| Formula | Space group | System | Method | Remark | Result |
|---|---|---|---|---|---|
| orthorhombic Ag₄SnSe₄ | Pnma, #62 | - | ML-DFT-r2SCAN | - | electron m* (∥ c) 0.10 m_0 |
| monoclinic Ga₅Ag₃As₁₀Se₁₂S₁₂ | Cc, #9 | - | ML-r2SCAN+rVV10 and r2SCAN | - | maximum e_31,f 0.28 C/m² |
| orthorhombic SmNb₄AlCr₂O₁₆ | Immm, #71 | - | ML-DFT-r2SCAN | 4f levels left out | predicted E_gap with SO coupling 1.7 eV |
| tetragonal TiVIn₆ | P4/mmm, #123 | - | ML-r2SCAN+rVV10 | - | E_coh per atom 3.3 eV atom⁻¹ |
| tetragonal Hf₂OCoRh₂Al₂ | P4̄m2, #115 | - | ML-DFT-r2SCAN | - | bulk resistivity × electron mean free path 29 ×10⁻¹⁶ Ω m² |
| monoclinic Ba₂MnSi₂ | C2/m, #12 | - | ML-DFT-r2SCAN | - | bulk resistivity × electron mean free path 80 ×10⁻¹⁶ Ω m² |
| tetragonal Pb₃SnSe₄ | P4/mmm, #123 | calculated at 300 K | ML-r2SCAN+rVV10 | - | phonon frequency below which 50% of the heat is carried 43 cm^-1 |
| tetragonal Ca₂Cu₄Zn₃B | P4̄m2, #115 | - | ML-DFT-r2SCAN | - | ⟨ε_2^inter⟩ (800–2500 nm) 49 |
| Y6SnAl | I4/mmm | - | ML-DFT-r2SCAN | - | imaginary part of the interband dielectric function at 3 eV 11 |
| monoclinic Sc₂MgZrGa | C2/m, #12 | - | ML-DFT-r2SCAN | - | density 4.3 g/cm3 |
| monoclinic MgBaO(PO₄) | C2/c, #15 | - | ML-r2SCAN+U | - | bulk modulus 65 GPa |
| rhombohedral CsAsF₆ | R3̄m, #166 | - | ML-DFT-r2SCAN | - | E_coh per atom 3.7 eV atom⁻¹ |